Estimates for ideal, clean interfaces

crystal, theory, remark, work of separation [J/m²]
P6_3/mcm Zr5Al3C (10-10)/Cmcm ZrGe2 (021), surrogate r2SCAN+rVV10, -, 2.86
R-3c Al2O3 (01-12)/Fm-3m Na2Te (110), surrogate r2SCAN+rVV10, -, 0.5
Pnma CoB (110)/F-43m GaP (100), surrogate r2SCAN+rVV10, this method failed a lab check: work of separation, 2.59
P6_3/mmc Ru (0001)/Fm-3m ThN (100), surrogate r2SCAN+rVV10, -, 2.93
Pm-3m YbPd (110)/P6_3/mmc Ru2B3 (10-12), surrogate r2SCAN+rVV10, -, 3.22
R-3m B13C2 (0001)/P4/mmm CuAu (001), surrogate r2SCAN+rVV10, -, 3.39
Cmcm SrSn (010)/P-3m1 NiTe2 (0001), surrogate r2SCAN+rVV10, -, 1.04
Pm-3m YMg(100) on P63/mcm Nb5N6(0001), surrogate r2SCAN+rVV10, -, 2.85
P4_2/mnm MoO2 (101)/I-42d CaGeN2 (100), surrogate r2SCAN+rVV10, this method failed a lab check: work of separation, 2.48
P6222 NbSi2(10-10) on Fm-3m CoSi2(110), surrogate r2SCAN+rVV10, -, 3.27
TiAl (101) on BeAl2O4 (100), surrogate r2SCAN+rVV10, this method failed a lab check: a work of adhesion's change between two substrates, 1.86
Tl (0001) on graphite-structured C (0001), surrogate r2SCAN+rVV10, this method failed its lab check, 0.41